Estimated by a model fitted to DFT

The first-neighbour pair formed by one N atom in place of a host O atom and an extra C atom between lattice sites in β-Ga2O3 (space group C2/m) was studied in ML-predicted HSE06, where its fixed-charge binding energy for N_O(-1) + C_i(+1) → N_O–C_i(0) equals 1.17 eV.

Within estimated HSE06, the nearest-neighbour configuration of an interstitial Li atom and a single Zr atom replacing In in bixbyite In2O3 is found to have a binding energy (positive if they attract) (Fermi level at the host's own trapped hole's level) of -0.35 eV.